This document contains no calculations or measurements, only machine-learned estimates of what each named method would give. Some random noise has been added.

We report the estimated r2SCAN interfacial work of separation for an interface holding 1.3e15 atoms/cm² of H between Ru(0001) and BaO-ended BaZrO3(001) (cubic perovskite structure) (remark: not checked against measurements) as about 0.75 J/m².
For interstitial B adjacent to the S-on-O substitution in TiO2 (I41/amd), the estimated HSE06 association energy (energy released on pairing, with all species neutral) is -0.3 eV.
Property: pair binding energy (energy of the isolated neutral defects minus that of the neutral pair); system: Bi on the Si sublattice in the first coordination shell of the Fe_Si substitutional defect in hafnon, HfSiO4; estimated HSE06 value: about 5.2 eV.
The estimated HSE06 functional places the pair binding strength (energy by which the neutral pair lies below its separate neutral constituents) for Mo on a host lattice site immediately neighbouring the P_Si substitutional defect in silicon at 1.9 eV.
The estimated r2SCAN prediction for the interfacial segregation energy of Ag at an interstitial site sitting between the Sb film and the Si(110) surface (remark: an idealized interface) is about -2.5 eV.
[estimated r2SCAN] The interfacial segregation energy for the Tl/SiGe(110) heterointerface hosting a single Sc interstitial (remark: an idealized interface) is -2.40 eV.
The estimated HSE06 interstitial-to-cluster binding energy for one F atom in an interstitial position bound to a vacant site bordered by four Zn in substitutional positions in silicon (remark: all defects neutral) is 2.9 eV.
Our estimated HSE06 estimate of the overall binding energy for the vacancy-centred AsS2V cluster in Si (remark: all defects neutral) is 7.04 eV.
Estimated r2SCAN predicts the dopant segregation energy for Se on a host lattice site at the interface between BaGe6 (relaxed from COD 4341768) and Si(001) (remark: an idealized interface) to be -3.2 eV.
Question: For an interstitial Pt atom at the junction of TiPt8 and Si(110) (remark: an idealized interface), what is the segregation energy (negative when the best interface site is more stable than a site inside the semiconductor) in estimated r2SCAN? Answer: about -2.6 eV.
For the 1NN complex of the Ni_Ge substitutional defect with interstitial Fe in SiGe, ordered as zinc blende (the real alloy is random), estimated HSE06 gives the pair dissociation energy (energy needed to split the neutral pair into isolated neutral defects) as 1.6 eV.
Checked the estimated HSE06 pair stabilization energy (energy saved by combining two neutral defects into a neutral complex) for bixbyite Sc2O3 containing the W_i defect and the Ag interstitial as nearest neighbours and got 0.15 eV.
As for the F_N substitutional defect with substitutional Ta on the B site as its nearest neighbour in BN (F-43m), the neutral binding energy (referenced to the two isolated neutral defects, positive if pairing is favoured) with estimated HSE06 comes out at 0.33 eV.
Note that the estimated r2SCAN impurity-modified work of separation for an overlayer of Au(001) on HfO2(-111) (baddeleyite structure) with C at an areal density of 3.4 nm^-2 at the buried interface (remark: not checked against measurements) is about 0.17 J/m².
The table lists the estimated r2SCAN segregation energy (best interface site versus semiconductor bulk, negative values favour pile-up) for interstitial Mn at the interface of SiGe(110) with an overlayer of TiAl (L10) (remark: an idealized interface) as -2.5 eV.
For a substitutional As atom at the boundary between Si(001) and a film of Mg (hcp) (remark: an idealized interface), the best-site segregation energy (interface minus semiconductor interior) expected from estimated r2SCAN is -0.2 eV.
